Machine-learning estimates, not calculations

1. ZrSiO₄ in I4₁/amd, no. 141, pair made of an interstitial vanadium atom and an interstitial H atom: estimated HSE06 binding energy for Hᵢ⁺ + vanadiumᵢ⁺ ⇌ (Hᵢ-vanadiumᵢ)²⁺ (positive if bound) 0.08 eV
2. wurtzite AlN in P63mc, nearest-neighbor pair of a vacancy on the Al site and In on the Al site: surrogate HSE06 binding energy of the 0 complex 0.09 eV
3. Si2N2O in Cmc21, vacancy on the O sublattice with the Ga_O substitutional defect as its nearest neighbour: estimated HSE06 binding energy of the complex formed via Ga_O(-1) + v_O(0) → Ga_O–v_O(-1) 0.96 eV
4. hexagonal La2O3, Al_La-C_La pair: ML-estimated HSE06 stabilization energy of the pair in Al_La(-1) + C_La(-5) → Al_La–C_La(-6) 0.16 eV
5. beta-Ga2O3 in C2/m, S on the O sublattice directly beside a single C interstitial: surrogate HSE06 binding energy in the neutral charge state 0.08 eV
6. zinc-blende AlAs in F-43m, nearest-neighbor pair of interstitial Co and a Be_Al substitution: ML-estimated HSE06 binding energy (positive if they attract) (Fermi level at mid-gap) 0.64 eV
7. m-ZrO2, vacancy on the Zr site beside substitutional Te on the O sublattice: estimated HSE06 (remark: shallow levels aren't counted) ε(+4/+2) − E_V 1.44 eV
8. 3C-SiC, nearest-neighbour pair of a single Li atom replacing C and the Mn interstitial: ML-HSE06 binding energy (positive if they attract) (Fermi level at the conduction band's bottom) 1.91 eV